crystal; theory; remark; conduction band offset of the second layer with respect to the first layer [eV]
Zn0.25Mg0.75S0.9375Se0.0625/InxGa1−xAs (x = 0.3125) heterojunction grown on GaAs(001); ML-HSE06 with spin–orbit coupling; this method failed a lab check; -0.7